Surrogate-model predictions

Within surrogate r2SCAN, Ga-site Zn with an adjacent Ga vacancy with charge -3 in GaN (P63mc) (wurtzite) is found to have a migration energy of 2.15 eV.
A complex of Be occupying one In site and the Zn_In substitutional defect at nearest-neighbour separation in bixbyite In2O3 was studied in ML-estimated HSE06, where its binding energy (positive if they attract) (Be_In(-1) + Zn_In(-1) → Be_In–Zn_In(-2)) equals -0.28 eV.
Within ML-HSE06, substitutional Be on the Ga site and Li substituting for Ga side by side in zinc-blende GaAs is found to have a binding energy (positive if they attract) (Be_Ga(-1) + Li_Ga(0) + h⁺ → Be_Ga–Li_Ga(0)) of 0.18 eV.
Within ML-estimated HSE06, interstitial F next to interstitial O in monoclinic ZrO2 (P21/c) is found to have a neutral-state association energy of 0.46 eV.
Within ML-estimated HSE06, the N-on-Si substitution in the first coordination shell of a single Pd atom replacing Si in Si-I is found to have a fixed-charge binding energy for N_Si(+1) + Pd_Si(0) → N_Si–Pd_Si(+1) of 1.5 eV.
C occupying one Ga site paired with Re on the Ga sublattice at nearest-neighbour distance in β-Ga2O3 was studied in ML-estimated HSE06, where its equilibrium binding energy at the conduction band's bottom equals 0.64 eV.
Within surrogate r2SCAN, Cd on Si moving with a neighbouring V_Si carrying total charge +2 in 4H-SiC is found to have a migration energy of 4.24 eV.
Within ML-estimated HSE06, K on Al's site next to interstitial H in alpha-Al2O3 (R-3c) is found to have an energy gain upon K_Al(-2) + H_i(-1) → K_Al–H_i(-3) of -0.46 eV.
The La-on-Sn substitution next to a single Ga atom replacing Sn in rutile SnO2 was studied in estimated HSE06 (remark: shallow levels aren't counted), where its transition level below conduction band (+1/0) equals 2.42 eV.
Within estimated HSE06, the nearest-neighbour pair of a single Ga atom replacing Ge and one Be atom in an interstitial position in diamond-cubic Ge is found to have a binding energy (attraction positive) for Ga_Ge(-1) + Be_i(0) → Ga_Ge–Be_i(-1) of 0.24 eV.
Ti on the Hf sublattice adjacent to Be substituting for Hf in monoclinic HfO2 (P21/c) was studied in ML-estimated HSE06, where its complex binding energy, Be_Hf(-2) + Ti_Hf(0) → Be_Hf–Ti_Hf(-2) equals 0.32 eV.
Within estimated HSE06, a complex of In at a Zr site and Ta on the Zr site in HfZrO4 (Pc) (an ordered alloy) is found to have a binding energy evaluated at the conduction band's bottom of -0.33 eV.
A complex of N substituting for As and a B vacancy in zinc-blende BAs was studied in ML-HSE06, where its association energy for N_As(0) + v_B(-3) → N_As–v_B(-3) equals 1.1 eV.
Within estimated HSE06, As on Zn's site next to Se on Te's site in ZnTe (F-43m) is found to have a binding energy at E_F = mid-gap of 0.31 eV.
Mg on Si's site next to Na on Si's site in SiGe, ordered as zinc blende (the real alloy is random) was studied in ML-predicted HSE06, where its binding energy of the pair in charge state -1 equals 0.52 eV.
Within ML-predicted HSE06, Y at a site normally held by Zn paired with substitutional Nb on the Zn site at nearest-neighbour distance in wurtzite ZnO (remark: shallow levels aren't counted) is found to have a ε(+4/+3) − E_V of 1.09 eV.
P on the Al sublattice paired with O at a site normally held by N at nearest-neighbour distance in wurtzite AlN was studied in surrogate HSE06, where its binding energy evaluated at the conduction band's bottom equals 2.27 eV.
Interstitial Br, q = +3 in YOF (R-3m) (rhombohedral) was studied in ML-predicted HSE06, where its long-range migration barrier equals 1.89 eV.
Within ML-r2SCAN, C hopping via vacancies in GaP (F-43m) (zinc-blende, on P's site, paired with a vacancy of P, charge -2) is found to have a diffusion barrier of 2.63 eV.
A single Mn atom replacing Mo paired with one Li atom in an interstitial position at nearest-neighbour distance in bulk 2H-MoS2 was studied in ML-predicted HSE06, where its binding energy when E_F lies at the conduction band's bottom equals 0.52 eV.
Within estimated r2SCAN, Ga in interstitial configuration, q = +3 in LaAlO3 (rhombohedral) is found to have a migration barrier of 0.99 eV.
Within ML-estimated HSE06, a complex of Y in place of one Si atom and a F_i interstitial in α-quartz SiO2 is found to have a binding energy (positive if they attract) (Y_Si(-1) + F_i(0) → Y_Si–F_i(-1)) of 1.34 eV.
Within estimated r2SCAN, Se_O bound to a nearest-neighbour O vacancy in charge state 0 in BeO (wurtzite) is found to have a migration barrier of 5.27 eV.
The Ta_Hf substitutional defect and Zr occupying one Hf site side by side in hafnon, HfSiO4 was studied in ML-estimated HSE06, where its charge-neutral pair binding energy equals 0.04 eV.